Properties predicted by machine learning for real and hypothetical materials (not calculations)

With ML-r2SCAN+rVV10, we obtain for Si2Ge3N3O2 (Cmc21) an electron effective mass along c of 1.5 m_0. Calculations on Li_{Mg} in ordered Mg0.8Zn0.2O (C2/m) (defect formation energy minimized over growth conditions) with ML-r2SCAN with HSE06 band edges (remark: further charges may be stable) yield a defect formation energy at the valence band maximum (q = 0) of 1.4 eV. With ML-r2SCAN, we obtain for Cs2NaCdF6 (Fm-3m) an interband part of Im ε(ω) at a photon energy of 1.25 eV of 0.46. Calculations on Sc2IrPdIn4 (Amm2) with ML-r2SCAN yield an optical dielectric constant (real part, 633 nm) of 0.